Surrogate-model predictions

estimated r2SCAN+rVV10 predicts that the Fe₃O₄(100)/ScAl₃(110) interface has a W_sep of 2.52 J/m^2.
estimated r2SCAN+rVV10 predicts that I4/m Hf5Te4(110) on Im-3m W(111) has a W_sep of 2.15 J/m^2.
estimated r2SCAN+rVV10 gives the ScAl₃(110)/tetragonal BaTiO₃(100) interface (remark: this method failed a lab check: work of separation) a W_sep of 2.27 J/m^2.
estimated r2SCAN+rVV10 predicts that Im-3m Ta(110) on P63/mmc BaAgSb(0001) (remark: this method failed a lab check: work of separation) has a W_sep of 0.7 J/m^2.
estimated r2SCAN+rVV10 predicts that P-3m1 Co2AlSi2(0001) on I41md NbP(101) has a W_sep of 2.74 J/m^2.
estimated r2SCAN+rVV10 gives the Ta₃AlC₂(0001)/La₂O₂Te(103) interface (remark: this method failed a lab check: work of separation) a W_sep of 1.72 J/m^2.
estimated r2SCAN+rVV10 gives the MnAs(10-11)/Si(111) interface (remark: this method failed a lab check: work of separation) a W_sep of 2.19 J/m^2.
estimated r2SCAN+rVV10 gives Fd-3m NdPt2(100) on P4/nmm LiOH(001) (remark: this method failed a lab check: work of separation) a W_sep of 0.91 J/m^2.
estimated r2SCAN+rVV10 predicts that the NiMnSb(100)/WSi₂(001) interface has a W_sep of 3.33 J/m^2.
estimated r2SCAN+rVV10 predicts that the FeNi(100)/AlGaN₂(100) [wurtzite (11-20)] interface (remark: this method failed a lab check: work of separation) has a W_sep of 2.27 J/m^2.
estimated r2SCAN+rVV10 predicts that the HfGe₂(010)/Zr₅Te₄(110) interface has a W_sep of 1.64 J/m^2.
estimated r2SCAN+rVV10 gives R-3 CaSnO3(01-12) on P-3m1 Hf2N2S(0001) a W_sep of 1.69 J/m^2.